Values estimated by a neural network for known or invented materials.

When C11H17SnF2P3 (P-1, no. 2) is calculated with ML-r2SCAN+rVV10, the CBM effective mass is 3.1 mₑ.
When amorphous Si-Ca-H-C (30 at.% Ca, 22 at.% H and 14 at.% C, balance Si, ρ = 2.465 g/cm³) is calculated with ML-r2SCAN+rVV10 (remark: a learned potential made the glass), the formation energy per atom is -0.26 eV atom⁻¹.
We ran ML-r2SCAN+rVV10 on P42/mnm GeO2(100) on Pmc21 InGaN2(010) [wurtzite (10-10)], fit 2 (remark: this method failed a lab check) and found that its ideal work of separation is 0.88 J/m².
When Cr2O3(PO4) (P1) is calculated with ML-r2SCAN+U (remark: without LO-TO splitting), the top zone-centre optical mode is 1136 1/cm.
We ran ML-r2SCAN+rVV10 with HSE06 band edges on monolayer GeSe on NiSi2(110) (remark: this method failed a lab check) and found that its electron barrier height is 1.09 eV.
When the Er–β-Ga2O3(010) interface is calculated with ML-r2SCAN with HSE06 band edges (remark: this method failed a lab check; 4f levels left out), the electron barrier height is 0.08 eV.
We ran ML-r2SCAN+rVV10 on a ScSi(001) (Cmcm)/FeRh(110) (Pm-3m) stack (remark: this method failed a lab check) and found that its ideal work of separation is 3.26 J/m².
We ran ML-r2SCAN on Zr5Ge4O15 (P-1) and found that its modulus of elasticity in shear is 52 GPa.
We ran ML-r2SCAN on the a-SiO2/a-HfO2 interface with V–Tc oxide interlayer (cation ratio 75:25) (remark: a learned potential made the glass; this method failed a lab check; the HfO2 is largely crystalline) and found that its threshold voltage shift is -0.234 V.
We ran ML-r2SCAN on crystalline Ti3CuC4 on amorphous Al2O3 (remark: a learned potential made the glass) and found that its unrelaxed work of separation is 2.34 J/m².
We ran ML-r2SCAN on Ag15HgMoO16AsS2Pu4 (P1, no. 1) and found that its modulus of elasticity in shear is 17.0 GPa.
We ran ML-r2SCAN on Sr4GaSi2AgBr8F12 (Cmmm, no. 65) and found that its high-frequency relative permittivity is 2.74.
When SbCl2F (P-1, no. 2) is calculated with ML-r2SCAN+rVV10, the predicted energy band gap is 4.01 eV.
When Ge3B2O6 (Pnnm, no. 58) is calculated with ML-r2SCAN+U and HSE06, the high-frequency relative permittivity is 3.51.
When layered antiperovskite Na4OI2 is calculated with ML-r2SCAN+rVV10, the modulus of elasticity in shear is 15.1 GPa.
We ran ML-r2SCAN+rVV10 with HSE06 band edges on Ti(0001) on LiYF4(112) (scheelite structure) and found that its electron barrier height is 3.20 eV.